Estimated by a model fitted to DFT

NiGe(101) [Pnma] with a Ni$_{3}$Sn$_{4}$(100) [C2/m] overlayer was studied in estimated r²SCAN+rVV10, where its work of interfacial separation equals 3 J/m2. PrOBr(001) [P4/nmm] with an In(101) [I4/mmm] overlayer was studied in estimated r²SCAN+rVV10 (remark: this method failed a lab check: work of separation), where its work of interfacial separation equals 0.2 J/m2.